Output of a DFT surrogate for known or invented materials:

ML-r²SCAN run on VBO4 [I-4] finished: volume = 14.7 Å³/atom